Output of a DFT surrogate for known or invented materials (not calculations).

BaSnO2 (space group R-3c), (11-20)-oriented surface, from the bulk band edges; ML-hybrid DFT (HSE06); ionization energy 3.9 eV
CaNi2F6 (space group P-31m), (0001) surface, from the bulk band edges; ML-hybrid DFT (HSE06); ionization energy 8.6 eV